Surrogate-model predictions for possibly hypothetical materials:

ML-r2SCAN gives Fe2Au4Pt5 (space group C2/m) a Drude plasma frequency of 4.52 eV.
ML-r2SCAN gives Mn6CoPd2 (space group Pnma) a Drude plasma frequency of 2.43 eV.
ML-r2SCAN gives Sr3Zn3Ge8 (space group C2/m) a Drude plasma frequency of 3.24 eV.
ML-r2SCAN gives Nb3CN4 (space group P213) a Drude plasma frequency of 2.04 eV.
ML-r2SCAN predicts that Ti2Rh2Al (space group P42/mnm) has a Drude plasma frequency of 2.83 eV.
ML-r2SCAN predicts that TaInGa2Fe12 (space group P42/nmc) has a Drude plasma frequency of 3.37 eV.
ML-r2SCAN predicts that Sr4Mg6SiGe3Pt2 (space group Cmmm) has a Drude plasma frequency of 2.68 eV.
ML-r2SCAN gives LaNiZn2Ga (space group Imm2) a Drude plasma frequency of 4.81 eV.